These calculated values have been blurred a little, so none is exact

Compound; Space group; System; Method; Remark; Result
InGaZnO4 (IGZO); P2/m, #10; N-Zn pair (NO–ZnGa), alloy with ordered site occupancy; approximate hybrid DFT (HSE06); "N_O–Zn_Ga(+3) may not be converged; the host may rearrange around N_O–Zn_Ga(+2)"; charge-state transition level (2+/3+) referenced to the VBM 1.06 eV
α-quartz silica; P3_221, #154; Hf-vacancy pair (HfSi–VO); approximate hybrid DFT (HSE06); at or just beyond a band edge in HSE06; charge-state transition level (2-/-) referenced to the VBM 8.17 eV